{"compound": "CaRhZn4", "space_group": "Pmma", "method": "ML-r²SCAN", "D_calc [g/cm³]": 6.34}
{"compound": "monoclinic Fe3CuSr2O8", "space_group": "Cm, no. 8", "method": "ML-r²SCAN", "D_calc [g/cm³]": 4.98}
{"compound": "monoclinic ZrPbCa2O6", "space_group": "P2_1/c, no. 14", "method": "ML-r²SCAN", "D_calc [g/cm³]": 5.91}
{"compound": "monoclinic FeRb2O3", "space_group": "C2/c, no. 15", "method": "ML-r²SCAN", "D_calc [g/cm³]": 4.12}
{"compound": "monoclinic RuCuO4", "space_group": "P2_1/c, no. 14", "method": "ML-r²SCAN", "D_calc [g/cm³]": 6.27}
{"compound": "trigonal Pt5PdIr2CuZn5", "space_group": "P-3m1, no. 164", "method": "ML-r²SCAN", "D_calc [g/cm³]": 15.5}
{"compound": "Y4C2Sb", "space_group": "Cmcm", "method": "ML-r²SCAN", "D_calc [g/cm³]": 5.44}
{"compound": "orthorhombic Ni4Zn15Mg6O25", "space_group": "Cmmm, no. 65", "method": "ML-r2SCAN+rVV10", "D_calc [g/cm³]": 6.18}
{"compound": "Ca5MgSc4(GeO2)2(GeO3)12", "space_group": "P-1", "method": "ML-r²SCAN", "D_calc [g/cm³]": 4.39}
{"compound": "triclinic Y2Sr2S5", "space_group": "P-1, no. 2", "method": "ML-r²SCAN", "D_calc [g/cm³]": 3.61}
{"compound": "orthorhombic Tl3Al2Rb3Cl12", "space_group": "Cmc2_1, no. 36", "method": "ML-r2SCAN+rVV10", "D_calc [g/cm³]": 3.70}
{"compound": "cubic Er6DyS8", "space_group": "Fm-3m, no. 225", "method": "ML-r²SCAN", "D_calc [g/cm³]": 7.30}
{"compound": "orthorhombic Sn3K2O7", "space_group": "Pnma, no. 62", "method": "ML-r²SCAN", "D_calc [g/cm³]": 5.17}
{"compound": "tetragonal BiGa2Y", "space_group": "P4/mmm, no. 123", "method": "ML-r²SCAN", "D_calc [g/cm³]": 7.91}
{"compound": "TlBr3", "space_group": "Pnma", "method": "ML-r2SCAN+rVV10", "D_calc [g/cm³]": 5.88}
{"compound": "monoclinic Hf2TbRbO6", "space_group": "C2/m, no. 12", "method": "ML-r2SCAN0", "D_calc [g/cm³]": 7.16}